Estimated by a model fitted to DFT

Lu on the Cu site next to Zn in place of one Cu atom in cuprite Cu2O was studied in ML-HSE06, where its charge-conserving binding energy for Lu_Cu(+2) + Zn_Cu(+1) → Lu_Cu–Zn_Cu(+3) equals -0.69 eV.